Learned estimates of DFT results for real and hypothetical materials (not simulated directly)

With ML-r²SCAN, we obtain for Ca<sub>4</sub>TeRu<sub>4</sub>S<sub>3</sub>O<sub>24</sub> [P-31c, #163] an in-plane (ab) electron effective mass of 14.4 m_0. With ML-r²SCAN, we obtain for the potassium molybdenum tantalum oxide KMoTaO<sub>6</sub> [Ima2, #46] a m*<sub>DOS</sub> (electrons) of 7.6 m_0.